Estimates from a network trained on simulations for possibly hypothetical materials (not calculations).

| compound | space group | case | theory | result |
|---|---|---|---|---|
| Fe6NiPt5 | P2/m | (001) surface | an ML model of the study of adsorption in HSE06 (starting from r²SCAN's structures) | ΔE_H* (HSE06) -0.55 eV |
| Ge₃Te₂ (0001) | P-3m1 | - | ML-r2SCAN | ΔE_O* (r2SCAN) 1.69 eV |
| C₈Cs₄N₈S₈U (001) | P4/n | - | ML-RPBE | CH₃ adsorption energy (RPBE) 1.29 eV |
| SmLa3 | Pm-3m | (110) surface | ML-r2SCAN | ΔE_H* (r2SCAN) -0.90 eV |
| OsRh₂ (0001) | R-3m | - | ML-RPBE | H adsorption energy (RPBE) -0.33 eV |
| LaPtZn (110) | Pnma | - | an ML model of the study of adsorption in HSE06 (starting from r²SCAN's structures) | ΔE_H* (HSE06) -0.43 eV |
| Ca₂O₄Si (201) | Pbam | - | ML-RPBE | H adsorption energy (RPBE) 0.73 eV |
| Ac₄GeLa₂Se₅ (01-14) | P-3m1 | - | ML-RPBE | H adsorption energy (RPBE) -0.08 eV |
| IrOTi₃ (312) | I4/mcm | - | ML-RPBE | H adsorption energy (RPBE) -0.82 eV |
| ZrIr | Cmcm | (131) surface | ML-BEEF-vdW, on RPBE's structures | E_ads(N) from BEEF-vdW -1.09 eV |
| Al₂Hf₃N₂V (10-10) | P3m1 | - | ML-r2SCAN | ΔE_O* (r2SCAN) -2.73 eV |
| C₄Co₃LiY₄ (110) | Fmmm | - | an ML model of the study of adsorption in HSE06+D4 (starting from r²SCAN's structures) | H* adsorption energy ΔE_ads (hybrid DFT, HSE06+D4) -1.20 eV |
| CaNi₅Zn₇ (001) | Imm2 | - | an ML model of the study of adsorption in HSE06 (starting from r²SCAN's structures) | energy of adsorption of H₂O from the Heyd–Scuseria–Ernzerhof (HSE06) functional -0.68 eV |
| C₁₈H₂₈N₂Si₂ (010) | P-1 | - | ML-RPBE | H adsorption energy (RPBE) 0.66 eV |
| Ir3CuZn4 | I4/mmm | (100) surface | ML-RPBE | H adsorption energy (RPBE) -0.53 eV |
| Bi₂Rh₃ (010) | C2/m | - | ML-RPBE | S adsorption energy (RPBE) -1.27 eV |
| Co₁₅IrNi₅₆ (001) | C2/m | - | an ML model of the study of adsorption in HSE06 (starting from r²SCAN+rVV10's structures) | energy of adsorption of CO from the Heyd–Scuseria–Ernzerhof (HSE06) functional -1.86 eV |
| Ba3Si4P6 | P21/m | (10-1) surface | ML-RPBE | H adsorption energy (RPBE) 0.29 eV |
| Bi₂Ir₃Ni₄O₁₀ (103) | P4mm | - | ML-RPBE | H adsorption energy (RPBE) -0.62 eV |
| AsHf₅Si₃ (11-22) | P6₃/mcm | - | an ML model of the study of adsorption in HSE06+D4 (starting from r²SCAN's structures) | O* adsorption energy ΔE_ads (hybrid DFT, HSE06+D4) -2.94 eV |
| B₄Ga₃IrO₁₂ (1-21) | P-1 | - | an ML model of the study of adsorption in HSE06 (starting from r²SCAN's structures) | energy of adsorption of H₂O from the Heyd–Scuseria–Ernzerhof (HSE06) functional -1.90 eV |
| Bi₃Ga₅O₁₂ (110) | Ia-3d | - | ML-RPBE | Cl adsorption energy (RPBE) -0.26 eV |
| PdSnYb (11-22) | P-62m | - | ML-r2SCAN | ΔE_H* (r2SCAN) -0.42 eV |
| ZrTi3C2 | R-3m | (0001) surface | ML-r2SCAN | ΔE_H* (r2SCAN) -1.50 eV |
| ordered K₀.₅Rb₀.₅Cd₂SnBi (110) | P4mm | - | ML-RPBE | H adsorption energy (RPBE) 0.23 eV |
| CuSn₂ (111) | Fm-3m | - | an ML model of the study of adsorption in HSE06+D4 (starting from r²SCAN's structures) | H* adsorption energy ΔE_ads (hybrid DFT, HSE06+D4) 0.24 eV |
| N₅Sc₂Zr₃ (11-1) | Pm | - | ML-RPBE | C adsorption energy (RPBE) 3.35 eV |
| AlSe₅SnSr₂ (110) | Cmc2₁ | - | ML-RPBE | H adsorption energy (RPBE) 0.00 eV |
| CaN₄Sc₂Sn (110) | Pmn2₁ | - | an ML model of the study of adsorption in HSE06 (starting from r²SCAN+rVV10's structures) | ΔE_O* (HSE06) 1.02 eV |
| GaMnPr (101) | Pnma | - | ML-BEEF-vdW, on RPBE's structures | E_ads(O) from BEEF-vdW -2.31 eV |
| Cu₃Pd₅ (10-11) | R-3m | - | an ML model of the study of adsorption in HSE06+D4 (starting from r²SCAN's structures) | H* adsorption energy ΔE_ads (hybrid DFT, HSE06+D4) -0.76 eV |
| AgGdKO₅Ta (001) | P4/nmm | - | an ML model of the study of adsorption in HSE06+D4 (starting from r²SCAN's structures) | O* adsorption energy ΔE_ads (hybrid DFT, HSE06+D4) 3.38 eV |